Rough figures, taken from calculations and perturbed at random

formula; space group; case; theory; hopping barrier for long-range diffusion (in all three dimensions) [eV]
In2O3; Ia-3; Ge_In-V_In pair carrying total charge -2, bixbyite; approximate r2SCAN; 2.36